Estimated by a model fitted to DFT

monoclinic zirconia, C-F pair (C_{Zr}–F_{O}) | surrogate hybrid DFT (HSE06) | Eb (C_{Zr}¹⁺ + F_{O}¹⁺ → (C_{Zr}–F_{O})²⁺, positive if bound): 0.51 eV
quartz (silica) in P3₂21, No. 154, Al-N pair (Al_{Si}–Nᵢ) | ML-hybrid DFT (HSE06) | Eb (Al_{Si}⁰ + Nᵢ¹⁺ → (Al_{Si}–Nᵢ)¹⁺, positive if bound): 2.28 eV
ZrSiO4 in I41/amd, Sb on Si's site next to interstitial Cl | ML-predicted hybrid DFT (HSE06) | Eb (Sb_{Si}¹⁻ + Clᵢ¹⁻ → (Sb_{Si}–Clᵢ)²⁻, positive if bound): 0.4 eV
beta-gallium oxide in C2/m, No. 12, Ag-Na pair (Ag_{Ga}–Naᵢ) | ML-predicted hybrid DFT (HSE06) (remark: shallow levels aren't counted) | (1+/0) level relative to the valence band maximum: 1.11 eV
rutile GeO2 in P42/mnm, Hf on Ge's site next to Sn on Ge's site | estimated hybrid DFT (HSE06) | Eb (Fermi level in the middle of the gap, positive if bound): -0.02 eV
sapphire (alumina), I-vacancy pair (I_{O}–Va_{O}) | estimated hybrid DFT (HSE06) (remark: shallow levels aren't counted) | (2+/1+) level relative to the valence band maximum: 3.59 eV
CaF2 in Fm-3m, Mo migration by the vacancy mechanism, fluorite-type, on Ca's site, paired with a vacancy of Ca, charge 0 | ML-predicted DFT (r2SCAN) | migration barrier: 2.79 eV
zircon-type hafnium silicate, Mg-H pair (Mg_{Si}–Hᵢ) | ML-hybrid DFT (HSE06) | Eb (Fermi level in the middle of the gap, positive if bound): 1.52 eV
diamond (carbon), B-Ti pair (B_{C}–Ti_{C}) | ML-estimated hybrid DFT (HSE06) (remark: shallow levels aren't counted) | (0/1-) level relative to the valence band maximum: 2.9 eV
wurtzite aluminum nitride, Mo-Co pair (Mo_{Al}–Coᵢ) | surrogate hybrid DFT (HSE06) | Eb (Mo_{Al}²⁺ + Coᵢ¹⁺ → (Mo_{Al}–Coᵢ)³⁺, positive if bound): -0.93 eV
beta-silicon nitride in P6₃/m, No. 176, Zn-O pair (Zn_{Si}–Oᵢ) | estimated hybrid DFT (HSE06) (remark: shallow levels aren't counted) | (0/1-) level relative to the valence band maximum: 0.82 eV
cuprous oxide (Cu₂O) in Pn-3m, No. 224, Mn-Na pair (Mn_{Cu}–Na_{Cu}) | ML-predicted hybrid DFT (HSE06) (remark: shallow levels aren't counted) | (1+/0) level relative to the valence band maximum: 1.52 eV